Surrogate-model predictions

SiO2, diffusing N interstitials with charge +3, α-quartz by estimated r2SCAN => migration energy 1.44 eV
monoclinic ZrO2, Al on Zr's site next to a vacancy of Zr by estimated HSE06 => binding energy (positive if they attract) (Fermi level at the host's own trapped hole's level) 0.73 eV